# Neural-network predictions for possibly hypothetical materials

With ML-r²SCAN, we obtain for Hf2Zr2TiO10 (C2/m) a bulk modulus B0 of 197 GPa.
With ML-r²SCAN, we obtain for MoLaO4 (P21/c, monoclinic) an ε_elec from r2SCAN of 5.6.